Estimates for ideal, clean interfaces

IrGe(001) [Pnma] deposited on TbMg(100) [Pm$\bar{3}$m]
functional: ML-estimated r2SCAN+rVV10
work of separation per unit area: 3.6 J/m^2

Nb$_{21}$S$_8$(100) [I4/m] deposited on HfH$_2$(101) [I4/mmm]
functional: ML-estimated r2SCAN+rVV10
work of separation per unit area: 2.6 J/m^2

TaSe$_3$(001) [P2$_1$/m] deposited on Ti$_3$Se$_4$(10$\bar{1}$0) [P6$_3$/m]
functional: ML-estimated r2SCAN+rVV10
work of separation per unit area: 1.4 J/m^2

RuO$_2$(100) [P4$_2$/mnm] deposited on Y$_3$TaO$_7$(100) [C222$_1$]
functional: ML-estimated r2SCAN+rVV10
remark: this method failed a lab check: work of separation
work of separation per unit area: 1.1 J/m^2

La$_2$O$_3$(01$\bar{1}$1) [P$\bar{3}$m1] deposited on RbHoS$_2$(11$\bar{2}$0) [R$\bar{3}$m]
functional: ML-estimated r2SCAN+rVV10
work of separation per unit area: 1 J/m^2

Zr(0001) deposited on LaPO$_4$(001)
functional: ML-estimated r2SCAN+rVV10
remark: this method failed a lab check: a work of adhesion's change between two substrates
interface separation energy: 1.5 J/m^2

Pnnm CuSe2(001) on I41/amd MoB(001)
functional: ML-estimated r2SCAN+rVV10
work of separation per unit area: 2 J/m^2

Pt$_3$Te$_4$(0001) [R$\bar{3}$m] deposited on PdSe(100) [P4$_2$/mbc]
functional: ML-estimated r2SCAN+rVV10
remark: this method failed a lab check: work of separation
work of separation per unit area: 0.7 J/m^2

HfZrO$_4$(001) [P$\bar{1}$] [baddeleyite (001)] deposited on MgS(100) [Fm$\bar{3}$m]
functional: ML-estimated r2SCAN+rVV10
work of separation per unit area: 1.8 J/m^2

Cu(111) deposited on Ga-terminated Ti$_2$GaC(0001)
functional: ML-estimated r2SCAN+rVV10
remark: this method has passed no lab check, and failed one on pairs that react
interface separation energy: 3.1 J/m^2

Ta$_5$Si$_3$(110) [I4/mcm] deposited on ZrCoBi(110) [F$\bar{4}$3m]
functional: ML-estimated r2SCAN+rVV10
remark: this method failed a lab check: work of separation
work of separation per unit area: 3.1 J/m^2

Pm-3m RuAl(100) on P4/mbm Nb3B2(100)
functional: ML-estimated r2SCAN+rVV10
work of separation per unit area: 5.7 J/m^2

Ir(111) [Fm$\bar{3}$m] deposited on BaMoO$_4$(101) [I4$_1$/a]
functional: ML-estimated r2SCAN+rVV10
remark: this method failed a lab check: work of separation
work of separation per unit area: 0.8 J/m^2

Cu(001) on Na2O(110) (antifluorite structure)
functional: ML-estimated r2SCAN+rVV10
remark: this method failed a lab check: a work of adhesion's change between two substrates
interface separation energy: 1.1 J/m^2

Ag(100) [Fm$\bar{3}$m] deposited on Ge(110) [Fd$\bar{3}$m]
functional: ML-estimated r2SCAN+rVV10
remark: this method failed a lab check: work of separation
work of separation per unit area: 1.7 J/m^2

Pnma Sr2Sn(100) on I-42m Cu2ZnGeSe4(103)
functional: ML-estimated r2SCAN+rVV10
work of separation per unit area: 1.6 J/m^2

Fm-3m PbS(100) on Pnma SrHfO3(010)
functional: ML-estimated r2SCAN+rVV10
work of separation per unit area: 1.4 J/m^2

Sb$_2$S$_3$(100) [Pnma] deposited on SrTa$_2$O$_6$(001) [Pnma]
functional: ML-estimated r2SCAN+rVV10
work of separation per unit area: 0.6 J/m^2

Fe(111) [Im$\bar{3}$m] deposited on Cu$_3$Al(021) [Pmmn]
functional: ML-estimated r2SCAN+rVV10
work of separation per unit area: 3.4 J/m^2

Pb(100) [Fm$\bar{3}$m] deposited on Pd$_7$Se$_4$(010) [P2$_1$2$_1$2]
functional: ML-estimated r2SCAN+rVV10
work of separation per unit area: 1.8 J/m^2

Fe$_3$Al(100) [Fm$\bar{3}$m] deposited on MoC(11$\bar{2}$0) [P$\bar{6}$m2]
functional: ML-estimated r2SCAN+rVV10
work of separation per unit area: 4.6 J/m^2

Tl(0001) deposited on B-terminated YB$_2$(0001)
functional: ML-estimated r2SCAN+rVV10
remark: this method has passed no lab check, and failed one on pairs that react
interface separation energy: 2.1 J/m^2

CoSi(110) [P2$_1$3] deposited on Ho(0001) [P6$_3$/mmc]
functional: ML-estimated r2SCAN+rVV10
work of separation per unit area: 3.6 J/m^2

Ga(010) deposited on TiC(110)
functional: ML-estimated r2SCAN+rVV10
remark: this method has passed no lab check, and failed one on pairs that react
interface separation energy: 3.3 J/m^2

BaNbO$_3$(111) [Pm$\bar{3}$m] deposited on LuIr$_2$(111) [Fd$\bar{3}$m]
functional: ML-estimated r2SCAN+rVV10
work of separation per unit area: 3.1 J/m^2

La(111) deposited on B-terminated ReB$_2$(0001)
functional: ML-estimated r2SCAN+rVV10
remark: this method has passed no lab check, and failed one on pairs that react
interface separation energy: 3.5 J/m^2

Pm-3m HfRu(100) on P42/mnm RuO2(100)
functional: ML-estimated r2SCAN+rVV10
work of separation per unit area: 5.3 J/m^2

Pm-3m AuZn(100) on Fm-3m VN(100)
functional: ML-estimated r2SCAN+rVV10
work of separation per unit area: 1.5 J/m^2

Rh(111) deposited on SnO$_2$(110)
functional: ML-estimated r2SCAN+rVV10
remark: this method failed a lab check: a work of adhesion's change between two substrates
interface separation energy: 1.8 J/m^2

Ta$_2$N(0001) [P$\bar{3}$1m] deposited on Cu(100) [Fm$\bar{3}$m]
functional: ML-estimated r2SCAN+rVV10
work of separation per unit area: 4.4 J/m^2

MoO$_2$(010) [P2$_1$/c] deposited on Ti$_2$O(10$\bar{1}$0) [P$\bar{3}$m1]
functional: ML-estimated r2SCAN+rVV10
work of separation per unit area: 4.6 J/m^2

V$_2$B$_3$(010) [Cmcm] deposited on ZrGe$_2$(010) [Cmcm]
functional: ML-estimated r2SCAN+rVV10
work of separation per unit area: 4.1 J/m^2